# Machine-learning estimates for real and hypothetical materials

Calculations on Cs2MgS3 (#2) with ML-r2SCAN+rVV10 yield a Tr(κL)/3 of the isotopically pure material at 300 K (BTE, r2SCAN functional) of 0.68 W/m·K.
With ML-r2SCAN+rVV10 with HSE06 band edges, we obtain for an O dopant on a Se site (OSe) in InSe3Si (#12) (in the growth regime where the defect forms most readily) (remark: further charges may be stable) a midgap formation energy of 1.41 eV.
With ML-r2SCAN+rVV10, we obtain for Cu2I2In2Se3 (#5) (temperature: 300) a Tr(κL)/3 of the isotopically pure material at 300 K (BTE, r2SCAN functional) of 2.03 W/m·K.
With ML-r2SCAN+rVV10, we obtain for Fd-3m LaPt2(111) on P63/mmc LiO(10-10) (remark: this method failed a lab check) a work of separation (WoS) of 5.16 J/m².
Calculations on the (112) surface of FeCoIn2 (I4/mmm) with ML-r²SCAN yield a workfunction of 4.34 eV.
Calculations on In4Te3(010)/Ho2O2Se(0001) with ML-r2SCAN+rVV10 with HSE06 band edges (remark: 4f levels left out) yield a valence band offset of In4Te3 with respect to Ho2O2Se of 0.78 eV.
With ML-r2SCANh, we obtain for MgO6SnTe (#150) a formation energy from the elements of -1.82 eV per atom.
Calculations on KTa0.5Nb0.5O3/YAlO3 grown on KTa0.25Nb0.75O3(001) with an ML model of a dielectric-dependent hybrid+SOC (remark: this method failed a lab check) yield a valence band offset of KTa0.5Nb0.5O3 with respect to YAlO3 of 0.19 eV.
Calculations on BaCuO3Y (#113) with ML-r²SCAN yield a Tr(κL)/3 of the isotopically pure material at 300 K (BTE, r2SCAN functional) of 3.03 W/m·K.
With ML-r2SCAN, quasi-harmonic to first order, we obtain for Ca18Hg3O30Sc2SiSr (#2) an αV/3 at 300 K (r2SCAN) of 11.2 ppm/°C.
Calculations on AlAs/GeSn (Sn content 12.5%) grown on GaAs(001) with ML-HSE06+SOC (remark: this method failed a lab check) yield a valence band offset of AlAs with respect to Ge0.875Sn0.125 of -1.49 eV.
Calculations on BHf2Pt6 (#166) with ML-r²SCAN yield a shear modulus μ of 62 GPa.